# A fitted model's guesses for known or invented materials (not first-principles results)

interface of In0.8125Ga0.1875As with magnesium selenide grown on AlSb(001) by ML-HSE06 + spin-orbit coupling (remark: this method failed a lab check) → electron barrier from the first layer into the second 1.35 eV